Surrogate-model predictions

| Formula | Theory | Remark | Work of separation [J/m²] |
|---|---|---|---|
| P$\bar{3}$m1 Ge$_2$Sb$_2$Te$_5$ (0001) covered by Fd$\bar{3}$m LaNi$_2$ (100) | ML-estimated r2SCAN+rVV10 | this method failed a lab check: work of separation | 2.3 |
| Fd$\bar{3}$m MgSc$_2$S$_4$ (100) covered by Fd$\bar{3}$m YIr$_2$ (100) | ML-estimated r2SCAN+rVV10 | this method failed a lab check: work of separation | 2.4 |
| P63/mmc InGaO3(10-12) on Cmce P(010) | ML-estimated r2SCAN+rVV10 | - | 0.6 |
| I4/mmm HfH$_2$ (101) covered by Fm$\bar{3}$m Co$_2$MnAl (100) | ML-estimated r2SCAN+rVV10 | - | 3.4 |
| Ru (0001) in contact with CoSi (110) | ML-estimated r2SCAN+rVV10 | this method has passed no lab check, and failed one on pairs that react | 4.1 |
| P4mm BaTiO$_3$ (110) covered by Pm$\bar{3}$m YMg (100) | ML-estimated r2SCAN+rVV10 | this method failed a lab check: work of separation | 2.3 |
| P6$_3$/m Nb$_3$Te$_4$ (10$\bar{1}$0) covered by P$\bar{3}$1m Ta$_2$N (10$\bar{1}$0) | ML-estimated r2SCAN+rVV10 | - | 2.8 |
| Pm$\bar{3}$m NiAl (111) covered by Fm$\bar{3}$m YP (100) | ML-estimated r2SCAN+rVV10 | - | 2.1 |
| Fm$\bar{3}$m BaS (100) covered by Pm$\bar{3}$n V$_3$Si (100) | ML-estimated r2SCAN+rVV10 | this method failed a lab check: work of separation | 1.8 |
| I4/mmm Ba$_2$ZnN$_2$ (110) covered by R$\bar{3}$m RbLuS$_2$ (0001) | ML-estimated r2SCAN+rVV10 | - | 0.2 |
| P$\bar{3}$m1 Ta$_2$C (01$\bar{1}$1) covered by Pm$\bar{3}$m VIr$_3$ (111) | ML-estimated r2SCAN+rVV10 | - | 4.7 |
| Sn (100) in contact with V-terminated V$_3$Si (001) | ML-estimated r2SCAN+rVV10 | this method has passed no lab check, and failed one on pairs that react | 2.7 |
| Fm$\bar{3}$m La (111) covered by P6$_3$/mmc Ti$_2$AlC (0001) | ML-estimated r2SCAN+rVV10 | - | 2.7 |
| Sc (0001) in contact with Nb$_2$C (01$\bar{1}$2) | ML-estimated r2SCAN+rVV10 | this method has passed no lab check, and failed one on pairs that react | 3.3 |
| P6$_4$22 TaSi$_2$ (10$\bar{1}$0) covered by Fm$\bar{3}$m Ni (100) | ML-estimated r2SCAN+rVV10 | - | 4.4 |
| I4/mcm W5Si3(100) on Cmc21 Ge2ON2(010) | ML-estimated r2SCAN+rVV10 | this method failed a lab check: work of separation | 2.7 |
| RuAl (110) in contact with BaO (001) | ML-estimated r2SCAN+rVV10 | this method failed a lab check: a work of adhesion's change between two substrates | 0.9 |
| AgMg (110) in contact with MgGa$_2$O$_4$ (001) | ML-estimated r2SCAN+rVV10 | this method failed a lab check: a work of adhesion's change between two substrates | 0.8 |
| I$\bar{4}$2m Ag$_2$BaGeS$_4$ (110) covered by Im$\bar{3}$m W (100) | ML-estimated r2SCAN+rVV10 | this method failed a lab check: work of separation | 2.6 |
| Pb (001) in contact with PbO (001) | ML-estimated r2SCAN+rVV10 | this method failed a lab check: a work of adhesion's change between two substrates | 0.4 |
| F$\bar{4}$3m CuI (110) covered by Pm$\bar{3}$m TbZn (111) | ML-estimated r2SCAN+rVV10 | this method failed a lab check: work of separation | 1.8 |
| P6$_3$/mmc Hf (10$\bar{1}$1) covered by P6$_3$/mmc La (0001) | ML-estimated r2SCAN+rVV10 | - | 2.5 |
| P6$_3$/mmc Ti$_3$Al (10$\bar{1}$0) covered by Im$\bar{3}$m Ta (100) | ML-estimated r2SCAN+rVV10 | - | 4 |
| Fd-3m LaRh2(111) on C2/m Pt3Si(11-1) | ML-estimated r2SCAN+rVV10 | - | 3.5 |